Rough figures, taken from calculations and perturbed at random.

Here the CBO (Ga4GeO8 − ScNiSb) for a Ga4GeO8(001)/ScNiSb(110) stack is given by approximate r2SCAN+rVV10 with HSE06 band edges as 0.0 eV.
The entry for Sn substituting for Si on the film side of the interface between Si and amorphous Ti0.62Si0.38 (sample 2, site 8, coordinated by 8 Ti and 1 Si) records the approximate r2SCAN (VASP, relaxed, k points: 4, spin orbit: False) energy change on segregation from the bulk as about 0.73 eV.
The approximate r2SCAN unrelaxed work of separation for V3Cr on an a-ZrO2 substrate (remark: a learned potential made the glass) is about 3.69 J/m^2.
The approximate r2SCAN prediction for the 3D migration energy Em (upper bound) of Be hopping between interstitial positions in β-gallia (charge state +2) is 1.56 eV.
According to approximate r2SCAN, the trap level Et − Ev (+1/-2) for a pair made of substitutional N on the O site and substitutional N on the O site in monoclinic zirconium oxide equals 1.3 eV.
Applied to a pair made of substitutional Mg on the Zr site and substitutional Si on the Zr site in monoclinic zirconium oxide (remark: the host may rearrange around Mg_Zr–Si_Zr(0)), approximate HSE06 gives the association energy (positive = bound) for neutral defects as 0.7 eV.
In the case of the TaSi2(10-11)/Ca2Si(001) interface (remark: this method failed a lab check: a barrier's change between two metals on one substrate), the barrier height ΦBp from approximate r2SCAN+rVV10 with HSE06 band edges is 0.2 eV.
The approximate r2SCAN value of the association energy (positive = bound) for Ca_{Al}⁻¹ + O_{N}⁺¹ -> (Ca_{Al}–O_{N})⁰ for Ca on Al's site next to O on N's site in wurtzite AlN (P63mc) is about 1.49 eV.
Method: approximate r2SCAN; property: interface segregation energy with respect to a bulk-like site in Si0.5Ge0.5; structure: Na as an interstitial at the interface of Si0.5Ge0.5 on Si(110) (1.19×10¹⁴ per cm²) (remark: the alloy is an ordered stand-in); value: -0.02 eV.
For AgGaSe2(101) deposited on HgI2(001), we find the approximate r2SCAN+rVV10 work of separation per unit area to be 0.0 J/m^2.
Property: highest saddle-point energy for solute jumps; system: Ge-vacancy-assisted migration of Ge-site W in rutile germanium oxide (charge state -2); approximate r2SCAN value: 4.2 eV.
What does approximate r2SCAN give for the interfacial interstitial energy relative to the main interface site of Cu_i at the GaP/Si(001) heterointerface (at a coverage of 1.69 × 10¹⁴ atoms cm⁻²)? about -0.04 eV.
For a system consisting of Ge replacing Ga or In at the interface of In0.5Ga0.5As grown on InP(001) (at a coverage of 1.43 × 10¹⁴ atoms cm⁻²), the approximate r2SCAN dopant energy in bulk In0.5Ga0.5As relative to bulk InP is about -0.09 eV.
